## NaLuTe2 (#166), at 300 K
ML-r2SCAN+rVV10 results
median speed (heat carriers): 1.6 km/s

## GeAl2Sb2O7 (#2), at 300 K
ML-r2SCAN meta-GGA results
median speed (heat carriers): 2.8 km/s

## AuAsS (Pnma), at 300 K
ML-r2SCAN meta-GGA results
median speed (heat carriers): 1.8 km/s

## Pb2NiWO6 (#62), at 300 K
ML-r2SCAN+U results
median speed (heat carriers): 1.9 km/s

## Ca3CoAlO6 (#2), at 300 K
ML-r2SCAN+U results
median speed (heat carriers): 4.3 km/s

## SrAuO (I4/mmm), at 300 K
ML-r2SCAN+rVV10 results
median speed (heat carriers): 1.7 km/s

## CaLaCuTe3 (P21/m), at 300 K
ML-r2SCAN+rVV10 results
median speed (heat carriers): 1.7 km/s

## Ga4Sb3As (#215), at 300 K
ML-r2SCAN+rVV10 results
median speed (heat carriers): 2.3 km/s

## Ba2CaAl3H15 (#65), at 300 K
ML-r2SCAN meta-GGA results
median speed (heat carriers): 2.4 km/s

## TaOCl2 (#5), at 300 K
ML-r2SCAN+rVV10 results
median speed (heat carriers): 3.1 km/s

## Sr16Sc7ZrW8O48 (#1), at 300 K
ML-r2SCAN+U results
median speed (heat carriers): 3.0 km/s

## K4P2S6 (#160), at 300 K
ML-r2SCAN meta-GGA results
median speed (heat carriers): 2.1 km/s

## wurtzite BSb, at 300 K
ML-r2SCAN meta-GGA results
median speed (heat carriers): 3.0 km/s

## Mg2Te3O8 (#12), at 300 K
ML-r2SCAN+U results
median speed (heat carriers): 2.5 km/s

## NaZnP (#194), at 300 K
ML-r2SCAN meta-GGA results
median speed (heat carriers): 2.8 km/s

## Eu3P2S8 (R-3c), at 300 K
ML-r2SCAN+rVV10 results
median speed (heat carriers): 1.6 km/s

## CuAc2O4 (#62), at 300 K
ML-r2SCAN meta-GGA results
median speed (heat carriers): 2.2 km/s

## TiZnSnPtSe4 (C2/c), at 300 K
ML-r2SCAN+rVV10 results
median speed (heat carriers): 1.6 km/s

## Y6MnSn2S14 (P3), at 300 K
ML-r2SCAN meta-GGA results
median speed (heat carriers): 2.5 km/s

## Tl2S5 (#19), at 300 K
ML-r2SCAN meta-GGA results
median speed (heat carriers): 1.11 km/s

## RbCrP2Se5S2 (#5), at 300 K
ML-r2SCAN+rVV10 results
median speed (heat carriers): 1.4 km/s

## VWSe3O12 (#146), at 300 K
ML-r2SCAN+U results
median speed (heat carriers): 2.2 km/s

## Ni5GeO8 (#12), at 300 K
ML-r2SCAN+U results
median speed (heat carriers): 3.7 km/s

## Sr2Al2S5 (P-3m1), at 300 K
ML-r2SCAN+rVV10 results
median speed (heat carriers): 2.5 km/s